Compound; Space group; Theory; Static dielectric constant
BiCrF₆; R-3; ML-r²SCAN+U and HSE06; 9.5
KAgOsO₄; C2/m; ML-r2SCAN meta-GGA; 8.3
Cd₂TiHfP₄; I-4; ML-r2SCAN meta-GGA; 15.4
CaMgTiO4; Pnma; ML-r2SCAN meta-GGA; 10.4
Y₉Sc₃Cu₄Te₁₅Se₅; P3; ML-r2SCAN meta-GGA; 19.3
Mg₃Cd₃Hg₂S₈; P-43m; ML-r²SCAN0; 9.1
KLuS₂; R-3m; ML-r²SCAN and r²SCAN+rVV10; 10.6
SrRuOF4; Pca21; ML-HSE06 hybrid DFT; 9.2
Ra₃ZnTiWO₉; P3m1; ML-HSE06 hybrid DFT; 32.2
RbMoSbO₆; Imma; ML-r²SCANh; 25.3
GeC; F-43m; ML-r2SCAN meta-GGA; 11.1
Na₂Ti₄O₉; P-3c1; ML-r²SCANh; 22.4
AcMn₂O₅; Pbam; ML-r²SCAN+U and HSE06; 14.1
Zn₃Y₂S₆; P3m1; ML-r²SCAN and r²SCAN+rVV10; 11.8
Y₄Hf₃O₁₂; P-1; ML-r²SCANh; 16.2
Ca₅(VO₄)₃F; C2/c; ML-r2SCAN meta-GGA; 12.0